Output of a DFT surrogate for known or invented materials:

ML-r2SCAN meta-GGA run on Sc4InYSb2 (P-6m2) finished: reflectivity at 550 nm = 42.1 %
ML-r2SCAN meta-GGA run on rhombohedral Pt3Ga2Se2 (R-3m, rhombohedral) finished: reflectivity at 550 nm = 46.0 %
ML-r2SCAN+rVV10 run on orthorhombic Ca5MgN (Immm, orthorhombic) finished: reflectivity at 550 nm = 44.4 %
ML-r2SCAN meta-GGA run on tetragonal ZrIn2Au (I-4m2, tetragonal) finished: reflectivity at 550 nm = 54.0 %
ML-r2SCAN meta-GGA run on tetragonal LaPtIrAl2 (P4/nmm, tetragonal) finished: reflectivity at 550 nm = 52.6 %
ML-r2SCAN meta-GGA run on orthorhombic TiRuO (Cmcm, orthorhombic) finished: reflectivity at 550 nm = 55.0 %
ML-r2SCAN meta-GGA run on orthorhombic Sr4V2Zn3 (Imm2, orthorhombic) finished: reflectivity at 550 nm = 53.8 %
ML-r2SCAN meta-GGA run on orthorhombic Y5In2Ge2 (Cmce, orthorhombic) finished: reflectivity at 550 nm = 44.6 %
ML-r2SCAN meta-GGA run on rhombohedral Ca5Ag12Si7 (R-3m, rhombohedral) finished: reflectivity at 550 nm = 53.4 %
ML-r2SCAN meta-GGA run on Lu6Zn2B3C3 (P63/mmc) finished: reflectivity at 550 nm = 45.8 %
ML-r2SCAN+rVV10 run on orthorhombic BaSBi (Cmcm, orthorhombic) finished: reflectivity at 550 nm = 36.6 %
ML-r2SCAN meta-GGA run on Y2Sc3Al2CuRh (P4/mmm) finished: reflectivity at 550 nm = 52.5 %
ML-r2SCAN meta-GGA run on rhombohedral MoIn2W2 (R-3m, rhombohedral) finished: reflectivity at 550 nm = 56.3 %
ML-r2SCAN meta-GGA run on Ta3Nb3B2Pt (P1) finished: reflectivity at 550 nm = 55.1 %
ML-r2SCAN meta-GGA run on tetragonal Ga7MgAl2 (I4/mmm, tetragonal) finished: reflectivity at 550 nm = 80.7 %
ML-r2SCAN meta-GGA run on monoclinic TiTaTc3 (Cm, monoclinic) finished: reflectivity at 550 nm = 59.9 %
ML-r2SCAN meta-GGA run on orthorhombic Zr2Se2S (Immm, orthorhombic) finished: reflectivity at 550 nm = 31.9 %
ML-r2SCAN+rVV10 run on tetragonal Ba2LiAg3Bi4 (P-4m2, tetragonal) finished: reflectivity at 550 nm = 43.3 %
ML-r2SCAN meta-GGA run on Ca9Mg41Ti6Sn8 (C2/m) finished: reflectivity at 550 nm = 61.6 %
ML-r2SCAN meta-GGA run on tetragonal Pt12ZnGa3 (P4/mmm, tetragonal) finished: reflectivity at 550 nm = 65.0 %
ML-r2SCAN+rVV10 run on tetragonal La4VTe2S (P-4m2, tetragonal) finished: reflectivity at 550 nm = 31.4 %
ML-r2SCAN meta-GGA run on hexagonal Al3CoMoW (P6_3/mmc, hexagonal) finished: reflectivity at 550 nm = 51.2 %
ML-r2SCAN meta-GGA run on tetragonal MgRhSn4 (I4/mcm, tetragonal) finished: reflectivity at 550 nm = 60.9 %
ML-r2SCAN meta-GGA run on tetragonal Fe4Ga3Ge (P4/mmm, tetragonal) finished: reflectivity at 550 nm = 50.7 %
ML-r2SCAN meta-GGA run on GdIr2Si2 (I4/mmm) finished: reflectivity at 550 nm = 46.8 %
ML-r2SCAN meta-GGA run on orthorhombic BaLa3Fe8Sb6Au2 (Imm2, orthorhombic) finished: reflectivity at 550 nm = 46.2 %
ML-r2SCAN meta-GGA run on Pt2In (C2/m) finished: reflectivity at 550 nm = 58.9 %
ML-r2SCAN meta-GGA run on SrMg2Ir4Si4 (I-42m) finished: reflectivity at 550 nm = 39.6 %
ML-r2SCAN meta-GGA run on cubic La4NiIn12 (Im-3m, cubic) finished: reflectivity at 550 nm = 68.0 %
ML-r2SCAN meta-GGA run on CaAlGa3 (Pmn21) finished: reflectivity at 550 nm = 63.8 %
ML-r2SCAN+U run on cubic YNi4Au3Sn12 (Im-3, cubic) finished: reflectivity at 550 nm = 63.6 %
ML-r2SCAN meta-GGA run on orthorhombic NiInGe (Pnma, orthorhombic) finished: reflectivity at 550 nm = 58.8 %